Estimates for ideal, clean interfaces

Q: What does estimated r2SCAN+rVV10 give for ScSi (111) (Cmcm)/FeAl₆ (100) (Cmcm)?
A: The interfacial work of separation is 2.24 J/m^2.

Q: What does estimated r2SCAN+rVV10 give for Mo₃Ge (100) (Pm3̄n)/OsSi (100) (P2₁3) (remark: this method failed a lab check: work of separation)?
A: The interfacial work of separation is 5.24 J/m^2.

Task: estimate the estimated r2SCAN+rVV10 result for Co₂B (110) (I4/mcm)/HoHg (110) (Pm3̄m).
Answer: interfacial work of separation 3.38 J/m^2

Task: estimate the estimated r2SCAN+rVV10 result for TaB (010) (Cmcm)/PbTe (110) (Fm3̄m) (remark: this method failed a lab check: work of separation).
Answer: interfacial work of separation 2.29 J/m^2

Q: What does estimated r2SCAN+rVV10 give for C2 Ni5Ge3(100) on I4/m Nb4N5(100)?
A: The interfacial work of separation is 2.73 J/m^2.

Task: estimate the estimated r2SCAN+rVV10 result for Nb₃Pt (100) (Pm3̄n)/NdSb (100) (Fm3̄m).
Answer: interfacial work of separation 2.29 J/m^2

Q: What does estimated r2SCAN+rVV10 give for Li (100) (Im3̄m)/YPt₂ (110) (Fd3̄m)?
A: The interfacial work of separation is 2.52 J/m^2.

Task: estimate the estimated r2SCAN+rVV10 result for a TiN (001)/TaN-terminated Ta₂N (101̄1) stack (remark: this method has passed no lab check, and failed one on pairs that react).
Answer: interfacial work of separation 1.82 J/m^2

Task: estimate the estimated r2SCAN+rVV10 result for TiSi₂ (001) (Cmcm)/NbIr (110) (P4/mmm).
Answer: interfacial work of separation 4.25 J/m^2

Q: What does estimated r2SCAN+rVV10 give for a Hf (0001)/quartz-type SiO₂ (0001) stack (remark: this method failed a lab check: a work of adhesion's change between two substrates)?
A: The interfacial work of separation is 0.36 J/m^2.

Task: estimate the estimated r2SCAN+rVV10 result for TaSi₂ (0001) (P6₄22)/Os (0001) (P6₃/mmc).
Answer: interfacial work of separation 5.71 J/m^2

Task: estimate the estimated r2SCAN+rVV10 result for Na₂S (111) (Fm3̄m)/K₂O (111) (Fm3̄m).
Answer: interfacial work of separation 0.71 J/m^2

Q: What does estimated r2SCAN+rVV10 give for V (100) (Im3̄m)/KNdTe₂ (0001) (R3̄m) (remark: this method failed a lab check: work of separation)?
A: The interfacial work of separation is 0.36 J/m^2.

Task: estimate the estimated r2SCAN+rVV10 result for Cu₂ZnGeTe₄ (001) (I4̄)/SrZrO₃ (010) (Pnma).
Answer: interfacial work of separation 1.14 J/m^2

Task: estimate the estimated r2SCAN+rVV10 result for R-3 CaSnF6(01-12) on P21 HfZrO4(102) [ferroelectric hafnia (210)].
Answer: interfacial work of separation 0.98 J/m^2

Task: estimate the estimated r2SCAN+rVV10 result for Al (110) (Fm3̄m)/BeF₂ (101̄1) (P3₁21) (remark: this method failed a lab check: work of separation).
Answer: interfacial work of separation 0.64 J/m^2